Estimated by a model fitted to DFT

{"compound": "3C-SiC", "system": "Lu_Si–V_Si complex in the 0 charge state", "method": "ML-predicted HSE06", "long-range migration barrier [eV]": 5.82}
{"compound": "monoclinic HfO2", "system": "complex of Br at a site normally held by O and the Lu-on-Hf substitution at nearest-neighbour separation", "method": "estimated HSE06", "defect-pair binding energy for Br_O(-1) + Lu_Hf(-1) → Br_O–Lu_Hf(-2) [eV]": 0.21}
{"compound": "w-AlN", "system": "Nb_Al substitution beside Br on the N site", "method": "ML-estimated HSE06", "binding energy for Br_N(0) + Nb_Al(0) → Br_N–Nb_Al(0) [eV]": 1.45}
{"compound": "sphalerite-type CdTe", "system": "complex of calcium substituting for cadmium and titanium at a cadmium site", "method": "surrogate HSE06", "equilibrium binding energy at the conduction band's bottom [eV]": 0.08}
{"compound": "C", "space_group": "Fd-3m", "system": "Pd replacing a C atom paired with a Ni interstitial", "method": "ML-HSE06", "complex binding energy, Pd_C(+1) + Ni_i(+1) → Pd_C–Ni_i(+2) [eV]": 0.85}
{"compound": "bixbyite Sc2O3", "system": "vacancy of Sc next to a vacancy of Sc", "method": "ML-predicted HSE06", "complex binding energy, v_Sc(0) + v_Sc(0) → v_Sc–v_Sc(0) [eV]": 1.58}
{"compound": "wurtzite GaN", "system": "Re at a Ga site next to a Ni interstitial", "method": "surrogate HSE06", "binding energy (positive if they attract) (Re_Ga(0) + Ni_i(0) → Re_Ga–Ni_i(0)) [eV]": 0.66}
{"compound": "hafnon (HfSiO4)", "system": "La on Si's site next to P on Si's site", "method": "ML-estimated HSE06", "remark": "shallow levels aren't counted", "+2/+1 thermodynamic level (from VBM) [eV]": 0.74}
{"compound": "WS2", "system": "diffusing Hf interstitials carrying total charge +1, bulk 2H", "method": "ML-predicted r2SCAN", "migration barrier [eV]": 1.58}
{"compound": "rhombohedral LaAlO3", "system": "vacancy left by a missing O atom as a nearest neighbour of Re on the La sublattice", "method": "estimated HSE06", "complex binding energy for total charge -2 [eV]": 0.75}
{"compound": "monoclinic Ga2O3", "system": "interstitial F beside Li substituting for Ga", "method": "ML-predicted HSE06", "remark": "shallow levels aren't counted", "-2/-3 charge-state transition energy above the VBM [eV]": 2.57}
{"compound": "bulk hexagonal BN", "system": "interstitial Cl next to interstitial Mn", "method": "estimated HSE06", "remark": "shallow levels aren't counted", "0/-1 charge-state transition energy above the VBM [eV]": 5.21}